ML estimates for possibly hypothetical materials (not calculations)

Task: estimate the ML-r²SCAN with HSE06's shift result for glassy Ga23Si15Se33S29 (at.%) (remark: a learned potential made the glass; this method failed a lab check).
Answer: estimated Tauc bandgap Eg 2.26 eV

Q: What does ML-r²SCAN with HSE06's shift give for amorphous As51Si49 oxynitride with 6% N (remark: a learned potential made the glass; this method failed a lab check)?
A: The estimated Tauc bandgap Eg is 4.92 eV.

Task: estimate the ML-r²SCAN with HSE06's shift result for glassy (Ta2O5)0.655(Bi2O3)0.115(SiO2)0.23 (remark: a learned potential made the glass; this method failed a lab check).
Answer: estimated Tauc bandgap Eg 4.58 eV

Task: estimate the ML-r²SCAN with HSE06's shift result for glassy Ge21Sb34Se16S29 (at.%) (remark: a learned potential made the glass; this method failed a lab check).
Answer: estimated Tauc bandgap Eg 0.79 eV

Q: What does ML-r²SCAN with HSE06's shift give for amorphous Zn27As26Fe47 (remark: a learned potential made the glass; this method failed a lab check)?
A: The estimated Tauc bandgap Eg is 2.30 eV.

Task: estimate the ML-r²SCAN with HSE06's shift result for glassy (TiO2)0.59(MgO)0.41 (remark: a learned potential made the glass; this method failed a lab check).
Answer: estimated Tauc bandgap Eg 4.25 eV

Q: What does ML-r²SCAN with HSE06's shift give for glassy Sr26Ga7Te67 (at.%) (remark: a learned potential made the glass; this method failed a lab check)?
A: The estimated Tauc bandgap Eg is 1.23 eV.

Task: estimate the ML-r²SCAN with HSE06's shift result for glassy Ta2O5–HfO2–Nb2O5 (86.8 mol% Ta2O5, 11.3 mol% HfO2, 1.9 mol% Nb2O5) (remark: a learned potential made the glass; this method failed a lab check).
Answer: estimated Tauc bandgap Eg 4.64 eV